Estimates, from a fitted model

For each compound: ML-estimated enthalpy of formation ΔH_f [eV per atom]; ML-estimated volume modulus [gigapascals]
Al$_{1.62}$HfZn$_{1.38}$ | -0.46 107
KAg$_2$ (Fd$\bar{3}$m, cubic) | -0.03 37.9
AlNb | -0.39 152
HfOs$_8$ | -0.19 353
SiH$_4$ (silane) | 0.03 3.52
SbI$_5$ | -0.17 8.9
Tl$_2$Al$_3$ | 0.09 50
Au$_2$S$_5$ | 0.03 24.6
Rb$_3$FeF$_6$ (C2/c, monoclinic) | -2.9 34.8
K$_2$MnSi$_2$O$_7$ | -2.7 72
AgPCTe | 0.33 26.7
Sn$_3$Pt$_5$ (Pbam, orthorhombic) | -0.55 173
Cu$_3$Ga (Pm$\bar{3}$m, cubic) | -0.12 127
EuTl$_{11}$ | -0.10 33.2
KGeAlH$_2$O$_5$ | -2.2 52
Ba$_2$AlSbO$_6$ | -2.9 169